Machine-learning estimates, not calculations

We ran ML-estimated r2SCAN+rVV10 on P4<sub>2</sub>/mnm MnO<sub>2</sub>(100) covered by Fm-3m TbTe(100) (remark: this method failed a lab check: work of separation) and found that its work of separation W<sub>sep</sub> is 2.56 J/m2.

When Cmcm ZrSi<sub>2</sub>(001) covered by P6<sub>3</sub>/mmc Ti<sub>3</sub>Al(10-10) is calculated with ML-estimated r2SCAN+rVV10, the work of separation W<sub>sep</sub> is 3.81 J/m2.

We ran ML-estimated r2SCAN+rVV10 on TiO<sub>2</sub>(110) (brookite type) with a Mg(0001) overlayer (remark: this method failed a lab check: a work of adhesion's change between two substrates) and found that its work of separation W<sub>sep</sub> is 1.45 J/m2.

We ran ML-estimated r2SCAN+rVV10 on I4/mmm TaNi<sub>2</sub>(110) covered by P6<sub>3</sub>/mcm Sc<sub>5</sub>Si<sub>3</sub>(0001) and found that its work of separation W<sub>sep</sub> is 3.81 J/m2.

When Pm-3m Sc<sub>3</sub>InN(111) covered by Pm-3m VIr<sub>3</sub>(111) is calculated with ML-estimated r2SCAN+rVV10, the work of separation W<sub>sep</sub> is 4.49 J/m2.

We ran ML-estimated r2SCAN+rVV10 on Pnma Pt<sub>2</sub>Ge<sub>3</sub>(100) covered by Pnma MoGe<sub>2</sub>(001) and found that its work of separation W<sub>sep</sub> is 3.67 J/m2.

We ran ML-estimated r2SCAN+rVV10 on P-4m2 AlInP<sub>2</sub>(100) [zincblende (110)] covered by P6<sub>3</sub>/mmc Tc(10-11) (remark: this method failed a lab check: work of separation) and found that its work of separation W<sub>sep</sub> is 3.2 J/m2.

We ran ML-estimated r2SCAN+rVV10 on Pm-3m NdZn(111) covered by C2/m TaAs<sub>2</sub>(10-1) and found that its work of separation W<sub>sep</sub> is 2.38 J/m2.

We ran ML-estimated r2SCAN+rVV10 on Pmc2<sub>1</sub> ScAlN<sub>2</sub>(110) [wurtzite (10-10)] covered by Immm Nb<sub>3</sub>B<sub>4</sub>(001) (remark: this method failed a lab check: work of separation) and found that its work of separation W<sub>sep</sub> is 2.56 J/m2.

When R-3c Ga<sub>2</sub>O<sub>3</sub>(01-12) covered by P6<sub>3</sub>/mmc Pr(0001) is calculated with ML-estimated r2SCAN+rVV10 (remark: this method failed a lab check: work of separation), the work of separation W<sub>sep</sub> is 2.31 J/m2.

When Pm-3m ZrIr3(100) on Im-3 IrP3(100) is calculated with ML-estimated r2SCAN+rVV10 (remark: this method failed a lab check: work of separation), the work of separation W<sub>sep</sub> is 4.77 J/m2.

We ran ML-estimated r2SCAN+rVV10 on P-6m2 WC(10-10) covered by P6<sub>3</sub>/mmc PtSn(10-10) and found that its work of separation W<sub>sep</sub> is 1.95 J/m2.